Estimated by a model fitted to DFT

HfO2 [Pca21], Br on O's site next to interstitial O by ML-predicted HSE06 => energy lowering upon pairing, Br_O(-1) + O_i(-2) → Br_O–O_i(-3) 0.66 eV